Learned estimates of DFT results for known or invented materials.

La2GeS4 (space group Cmcm)
functional: ML-r2SCAN
ratio of bulk modulus to shear modulus: 3.04

ZrSi2-type HfGe2
functional: ML-r2SCAN
ratio of bulk modulus to shear modulus: 1.59

Ta4Sr2Ge3As (space group P-4m2)
functional: ML-r2SCAN
ratio of bulk modulus to shear modulus: 1.85

InBa4I3 (space group Pm-3m)
functional: ML-r2SCAN+rVV10
ratio of bulk modulus to shear modulus: 1.84

SnGeSb4Te10 (space group Pmm2)
functional: ML-r2SCAN+rVV10
ratio of bulk modulus to shear modulus: 2.00

WMgBa2S2O4 (space group I-4)
functional: ML-r2SCAN
ratio of bulk modulus to shear modulus: 1.96

CrAl2Nb2MnO10 (space group P4212)
functional: ML-r2SCAN+U
ratio of bulk modulus to shear modulus: 2.25

GePd (space group Pnma)
functional: ML-r2SCAN
ratio of bulk modulus to shear modulus: 2.62

InTa2Hf6SbC5 (space group I-43m)
functional: ML-r2SCAN
ratio of bulk modulus to shear modulus: 1.64

Rh7Pd2Sn2Hf9La6 (space group Amm2)
functional: ML-r2SCAN
ratio of bulk modulus to shear modulus: 3.23

Cu5Pd6Mo (space group Cmmm)
functional: ML-r2SCAN
ratio of bulk modulus to shear modulus: 2.99

Pr4C2O5 (space group C2/m)
functional: ML-r2SCAN
ratio of bulk modulus to shear modulus: 2.45